Surrogate-model predictions

| crystal | functional | remark | work of separation [J/m²] |
|---|---|---|---|
| film of HgCdO2(11-1) on MnF2(110) | ML-predicted r2SCAN+rVV10 | - | 0.74 |
| film of VH2(111) on Ti5Si3(10-10) | ML-predicted r2SCAN+rVV10 | - | 3.55 |
| film of Mo(111) on Zr5Te4(110) | ML-predicted r2SCAN+rVV10 | - | 2.07 |
| film of KLaO2(10-14) on polar orthorhombic ZrO2(100) | ML-predicted r2SCAN+rVV10 | - | 1.27 |
| R3m InSe(0001) on F-43m BN(111)B | ML-predicted r2SCAN+rVV10 | - | 0.45 |
| film of Nb3Pt(110) on LiZn(110) | ML-predicted r2SCAN+rVV10 | - | 3.07 |
| film of Hf3Ge(100) on cubic ZnS(110) | ML-predicted r2SCAN+rVV10 | this method failed a lab check: work of separation | 2.31 |
| P63/mmc Mg(0001) on F-43m CdSe(110) | ML-predicted r2SCAN+rVV10 | this method failed a lab check: work of separation | 0.74 |
| film of MoN(10-11) on Ag(111) | ML-predicted r2SCAN+rVV10 | - | 2.13 |
| Fm-3m Ni(100) on Pca21 Bi2MoO6(120) | ML-predicted r2SCAN+rVV10 | this method failed a lab check: work of separation | 1.31 |
| film of Ti2GaN(0001) on HfRu(111) | ML-predicted r2SCAN+rVV10 | - | 4.87 |
| Pm-3m YZn(110) on I4/mcm W5Si3(110) | ML-predicted r2SCAN+rVV10 | - | 3.37 |
| film of Rb2PbCl6(110) on MgWO4(110) | ML-predicted r2SCAN+rVV10 | - | 0.36 |
| film of Bi4Se3(0001) on CuAlTe2(110) | ML-predicted r2SCAN+rVV10 | this method failed a lab check: work of separation | 0.28 |
| film of W2C(101) on t-HfO2(101) | ML-predicted r2SCAN+rVV10 | this method failed a lab check: work of separation | 2.19 |
| film of Mo(100) on TaSe3(001) | ML-predicted r2SCAN+rVV10 | - | 2.61 |
| Fd-3m MgCu2(100) on I4/mcm V5Si3(100) | ML-predicted r2SCAN+rVV10 | - | 3.44 |
| film of Tm(10-10) on Sr3GeO(010) | ML-predicted r2SCAN+rVV10 | this method failed a lab check: work of separation | 1.66 |
| film of TiGe2(111) on NbBO4(110) | ML-predicted r2SCAN+rVV10 | this method failed a lab check: work of separation | 0.81 |
| film of Pb(100) on Li2S(110) | ML-predicted r2SCAN+rVV10 | this method failed a lab check: work of separation | 0.39 |
| film of ZrSi(010) on FePt(101) | ML-predicted r2SCAN+rVV10 | - | 3.71 |
| film of Ti9Se2(010) on AgCd2GaS4(100) | ML-predicted r2SCAN+rVV10 | this method failed a lab check: work of separation | 1.75 |
| Pm-3m SrTl(100) on Pm-3m RbMnF3(100) | ML-predicted r2SCAN+rVV10 | this method failed a lab check: work of separation | 1.71 |
| film of ZrB2(10-11) on monoclinic Ga2O3(100) | ML-predicted r2SCAN+rVV10 | this method failed a lab check: work of separation | 1.16 |
| Fm-3m Pb(111) on P6/mmm ZrB2(0001) | ML-predicted r2SCAN+rVV10 | - | 2.59 |
| film of Hf2S(10-12) on RbBr(100) | ML-predicted r2SCAN+rVV10 | this method failed a lab check: work of separation | 0.59 |
| film of Ta5B6(010) on SnO2(100) | ML-predicted r2SCAN+rVV10 | this method failed a lab check: work of separation | 2.32 |
| film of Mg(0001) on Ti5Se4(110) | ML-predicted r2SCAN+rVV10 | - | 0.82 |
| film of CaTe(100) on Pb3O4(110) | ML-predicted r2SCAN+rVV10 | - | 0.5 |
| film of Hf(10-10) on Zn(0001) | ML-predicted r2SCAN+rVV10 | - | 2.87 |
| Im-3m K(110) on Pbcn AlTaO4(010) | ML-predicted r2SCAN+rVV10 | this method failed a lab check: work of separation | 0.7 |
| film of TiB2(10-11) on LaZn(110) | ML-predicted r2SCAN+rVV10 | - | 2.68 |